Estimates, from a fitted model

Columns: ML-estimated volume per atom [Å³/atom]; ML-estimated bulk modulus [GPa]; ML-estimated Debye θ [K]; ML-estimated formation enthalpy [eV/at.]; ML-estimated fusion temperature [K]
Rb2TlBr5, 36.3, 12, 113, -1.3, 620
BaSc4O7, 12.80, 150, 576, -3.8, 2400
AgSbC2N2I2F6, 20.8, 11, 134, -1.0, 450
Cr19As10Br18, 21.9, 32, 209, -0.68, 1100
ZnAgPtF5, 13.90, 60, 222, -1.7, 860
orthorhombic Dy4Co13C4 (Cmmm), 12.34, 160, 390, -0.30, 1600
CsBa2Ta3O10, 15.37, 90, 341, -3.2, 1900
La2NiHgTe5, 29.4, 50, 176, -1.1, 1300